Approximate values from a learned model:

## ML InSe on a Re (0001) electrode
ML-r2SCAN+rVV10 results
unrelaxed work of separation: 2.33 J/m²

## a-Si₀.₂₆B₀.₀₈N₀.₁₆O₀.₅ (ρ = 2.419 g/cm³)
ML-r2SCAN+rVV10 results
remark: a learned potential made the glass
formation energy: -2.15 eV/atom

## amorphous Si86Sr8B6 oxynitride with 23% N
ML-r2SCAN+rVV10 results
remark: a learned potential made the glass
Young's modulus: 89 GPa

## tetragonal Li₃CuI₄ [P4mm, no. 99]
ML-r2SCAN+rVV10 results
mean electron mass: 0.36 electron masses